Estimated by a model fitted to DFT

{"compound": "4H-SiC", "system": "Li interstitial adjacent to Si-site Ba", "method": "ML-HSE", "binding energy (positive if they attract) (Ba_Si(-1) + Li_i(+1) → Ba_Si–Li_i(0)) [eV]": 1.46}
{"compound": "monoclinic HfO2", "space_group": "P21/c", "system": "Hf-site B adjacent to Hf-site Al", "method": "surrogate HSE", "remark": "shallow levels aren't counted", "transition level above valence band (0/-2) [eV]": 1.51}
{"compound": "wurtzite ZnO", "space_group": "P63mc", "system": "As on Zn's site next to Cl on O's site", "method": "surrogate HSE", "binding energy (positive if they attract) (As_Zn(+3) + Cl_O(+1) → As_Zn–Cl_O(+4)) [eV]": -1.78}
{"compound": "GaSb", "system": "Zr hopping between interstitial positions, 2+ charge state", "method": "surrogate r²SCAN", "migration barrier [eV]": 1.53}
{"compound": "CdTe", "system": "Te-site P adjacent to Te-site F", "method": "surrogate HSE", "remark": "shallow levels aren't counted", "transition level above valence band (+2/0) [eV]": 0.01}
{"compound": "β-Ga2O3", "system": "Lu hopping between interstitial positions, 3+ charge state", "method": "ML-estimated r²SCAN", "migration barrier [eV]": 1.35}
{"compound": "wurtzite GaN", "space_group": "P63mc", "system": "vacancy of Ga next to interstitial C", "method": "ML-predicted HSE", "binding energy (positive if they attract) (v_Ga(-1) + C_i(+1) → v_Ga–C_i(0)) [eV]": 5.1}
{"compound": "β-Si3N4", "system": "Si-site Mg adjacent to Si-site C", "method": "ML-predicted HSE", "binding energy (positive if they attract) (C_Si(-2) + Mg_Si(-2) → C_Si–Mg_Si(-4)) [eV]": -1.02}
{"compound": "HfZrO4", "space_group": "Pc", "system": "Zr-site Y adjacent to Zr-site As, atomically ordered alloy", "method": "ML-predicted HSE", "remark": "shallow levels aren't counted", "transition level above valence band (0/-2) [eV]": 3.61}
{"compound": "GaAs", "system": "As-site N adjacent to Ga-site Ge", "method": "ML-estimated HSE", "binding energy (positive if they attract) (Fermi level at the conduction band's bottom) [eV]": 0.27}
{"compound": "corundum Al2O3", "system": "Pt hopping between interstitial positions, 4+ charge state", "method": "ML-estimated HSE", "migration barrier [eV]": 4.3}
{"compound": "monoclinic ZrO2", "space_group": "P21/c", "system": "Ga on O's site next to S on O's site", "method": "estimated HSE", "remark": "shallow levels aren't counted", "transition level above valence band (-2/-3) [eV]": 5.18}
{"compound": "InP", "system": "Fe interstitial adjacent to In-site Fe", "method": "ML-HSE", "remark": "shallow levels aren't counted", "transition level below conduction band (+1/0) [eV]": 0.69}
{"compound": "rhombohedral LaAlO3", "system": "Co hopping between interstitial positions, neutral charge state", "method": "ML-r²SCAN", "migration barrier [eV]": 1.39}
{"compound": "TaC", "space_group": "Fm-3m", "system": "Ag migration by the vacancy mechanism, rock-salt, on C's site, paired with a vacancy of C", "method": "estimated r²SCAN", "migration barrier [eV]": 4.31}
{"compound": "zinc-blende BN", "system": "N-site Se adjacent to N-site Cl", "method": "ML-HSE", "remark": "shallow levels aren't counted", "transition level below conduction band (+3/+1) [eV]": 1.78}
{"compound": "sinoite (Si2N2O)", "system": "vacancy on the Si sublattice adjacent to Si-site Ag", "method": "ML-estimated HSE", "remark": "shallow levels aren't counted", "transition level above valence band (+1/0) [eV]": 0.7}
{"compound": "BAs", "space_group": "F-43m", "system": "Mo migration by the interstitial mechanism, zinc-blende, charge +4", "method": "ML-predicted r²SCAN", "migration barrier [eV]": 2.63}
{"compound": "hexagonal La2O3", "system": "Li interstitial adjacent to a H interstitial", "method": "ML-HSE", "remark": "shallow levels aren't counted", "transition level above valence band (0/-2) [eV]": 5.21}
{"compound": "Si", "system": "Cu interstitial adjacent to a C interstitial", "method": "ML-HSE", "binding energy (positive if they attract) (C_i(-1) + Cu_i(0) → C_i–Cu_i(-1)) [eV]": 1.61}
{"compound": "InGaZnO4", "space_group": "P2/m", "system": "Li on Ga's site next to Sn on Ga's site, an ordered alloy", "method": "ML-estimated HSE", "remark": "shallow levels aren't counted", "transition level above valence band (+1/0) [eV]": 0.41}
{"compound": "AlN", "system": "Ni interstitial adjacent to Al-site B", "method": "ML-HSE", "remark": "shallow levels aren't counted", "transition level above valence band (0/-1) [eV]": 5.36}
{"compound": "AlAs", "system": "As-site N adjacent to Al-site Mg", "method": "ML-HSE", "binding energy (positive if they attract) (Mg_Al(-1) + N_As(0) → Mg_Al–N_As(-1)) [eV]": 0.71}
{"compound": "wurtzite BeO", "space_group": "P63mc", "system": "Be on O's site next to Ga on Be's site", "method": "ML-estimated HSE", "binding energy (positive if they attract) (Fermi level at the conduction band's bottom) [eV]": -0.05}
{"compound": "rhombohedral LiTaO3", "system": "As hopping between interstitial positions, 1+ charge state", "method": "ML-r²SCAN", "migration barrier [eV]": 1.09}
{"compound": "anatase (TiO2)", "system": "Ti-site Sc adjacent to O-site N", "method": "ML-estimated HSE", "binding energy (positive if they attract) (N_O(+7) + Sc_Ti(-1) → N_O–Sc_Ti(+6)) [eV]": 0.86}
{"compound": "ZnTe", "system": "vacancy on the Te sublattice adjacent to Zn-site B", "method": "estimated HSE", "remark": "shallow levels aren't counted", "transition level above valence band (+3/+1) [eV]": 0.69}
{"compound": "ZnSe", "system": "Ga hopping between interstitial positions, 1+ charge state", "method": "surrogate r²SCAN", "migration barrier [eV]": 0.96}
{"compound": "cubic Sc2O3", "space_group": "Ia-3", "system": "interstitial K next to interstitial Na", "method": "surrogate HSE", "binding energy (positive if they attract) (K_i(+1) + Na_i(+1) → K_i–Na_i(+2)) [eV]": -0.11}
{"compound": "2H-MoS2", "space_group": "P63/mmc", "system": "Mo-site Ta adjacent to Mo-site Nb", "method": "estimated HSE", "remark": "shallow levels aren't counted", "transition level above valence band (-1/-2) [eV]": 0.36}
{"compound": "In2O3", "space_group": "Ia-3", "system": "Si migration by the vacancy mechanism, bixbyite, on O's site, paired with a vacancy of O, charge 0", "method": "ML-estimated r²SCAN", "migration barrier [eV]": 2.49}
{"compound": "Cu2O", "space_group": "Pn-3m", "system": "Fe interstitial adjacent to Cu-site Na", "method": "estimated HSE", "binding energy (positive if they attract) (Na_Cu(0) + Fe_i(0) → Na_Cu–Fe_i(0)) [eV]": 0.09}